Q: What does ML-r2SCAN give for amorphous Si45Mo41Ti9Ge5 oxide (remark: a learned potential made the glass)?
A: The static dielectric constant is 7.3.

Q: What does ML-r2SCAN give for In<sub>0.29</sub>Sn<sub>0.26</sub>Al<sub>0.23</sub>Ga<sub>0.22</sub>O<sub>1.63</sub> glass (remark: a learned potential made the glass)?
A: The static dielectric constant is 13.

Task: estimate the ML-r2SCAN result for TiAlNaO<sub>x</sub>N<sub>y</sub> glass (Ti:Al:Na = 72:20:8, O:N = 43:57) (remark: a learned potential made the glass).
Answer: static dielectric constant 27

Q: What does ML-r2SCAN give for B<sub>0.9</sub>Al<sub>0.1</sub>O<sub>1.5</sub> glass (remark: a learned potential made the glass)?
A: The static dielectric constant is 3.7.

Task: estimate the ML-r2SCAN result for Si<sub>0.47</sub>Ti<sub>0.41</sub>Mg<sub>0.12</sub>O<sub>1.88</sub> glass (remark: a learned potential made the glass).
Answer: static dielectric constant 10

Task: estimate the ML-r2SCAN result for N<sub>0.46</sub>Si<sub>0.32</sub>C<sub>0.22</sub> glass (mass density 2.741 g cm⁻³) (remark: a learned potential made the glass).
Answer: static dielectric constant 9

Task: estimate the ML-r2SCAN result for SiAlBO<sub>x</sub>N<sub>y</sub> glass (Si:Al:B = 72:15:13, O:N = 51:49) (remark: a learned potential made the glass).
Answer: static dielectric constant 6.4

Task: estimate the ML-r2SCAN result for Mg<sub>0.82</sub>Zn<sub>0.18</sub>O glass (remark: a learned potential made the glass).
Answer: static dielectric constant 10

Q: What does ML-r2SCAN give for Ge<sub>38</sub>Se<sub>49</sub>Te<sub>13</sub> glass (remark: a learned potential made the glass)?
A: The static dielectric constant is 13.

Q: What does ML-r2SCAN give for Si<sub>0.54</sub>B<sub>0.4</sub>Mg<sub>0.06</sub>O<sub>1.74</sub> glass (remark: a learned potential made the glass)?
A: The static dielectric constant is 3.9.

Q: What does ML-r2SCAN give for As<sub>8</sub>Lu<sub>54</sub>Si<sub>38</sub> glass (remark: a learned potential made the glass)?
A: The static dielectric constant is 16.

Q: What does ML-r2SCAN give for Sn<sub>0.46</sub>Ta<sub>0.45</sub>Al<sub>0.09</sub>O<sub>2.18</sub> glass (remark: a learned potential made the glass)?
A: The static dielectric constant is 15.

Q: What does ML-r2SCAN give for amorphous Mo20Se80 (remark: a learned potential made the glass)?
A: The static dielectric constant is 11.

Task: estimate the ML-r2SCAN result for amorphous Ta46Hf39W15 oxide (remark: a learned potential made the glass).
Answer: static dielectric constant 16

Task: estimate the ML-r2SCAN result for Ti<sub>0.67</sub>P<sub>0.33</sub>O<sub>2.165</sub> glass (remark: a learned potential made the glass).
Answer: static dielectric constant 16

Q: What does ML-r2SCAN give for amorphous Al38Sn30Ag18Ga14 oxide (remark: a learned potential made the glass)?
A: The static dielectric constant is 12.

Q: What does ML-r2SCAN give for As<sub>5</sub>Se<sub>68</sub>Si<sub>27</sub> glass (remark: a learned potential made the glass)?
A: The static dielectric constant is 6.1.

Task: estimate the ML-r2SCAN result for a-Ga–P–Sr–O (22.9 at.% Ga, 10.5 at.% P, 2.9 at.% Sr and 63.6 at.% O) (remark: a learned potential made the glass).
Answer: static dielectric constant 8

Task: estimate the ML-r2SCAN result for amorphous Al59Lu41 at 2.775 g/cm³ (remark: a learned potential made the glass).
Answer: static dielectric constant 16

Task: estimate the ML-r2SCAN result for amorphous Zr78Sr22 oxynitride with 50% N (remark: a learned potential made the glass).
Answer: static dielectric constant 24

Q: What does ML-r2SCAN give for B<sub>2</sub>O<sub>3</sub> glass (remark: a learned potential made the glass)?
A: The static dielectric constant is 3.7.

Task: estimate the ML-r2SCAN result for amorphous B37Si34Sn29 oxide (remark: a learned potential made the glass).
Answer: static dielectric constant 6.2

Q: What does ML-r2SCAN give for Ge<sub>42</sub>Nb<sub>15</sub>Se<sub>43</sub> glass (remark: a learned potential made the glass)?
A: The static dielectric constant is 21.

Task: estimate the ML-r2SCAN result for ZrSrSiO<sub>x</sub>N<sub>y</sub> glass (Zr:Sr:Si = 45:44:11, O:N = 88:12) (remark: a learned potential made the glass).
Answer: static dielectric constant 16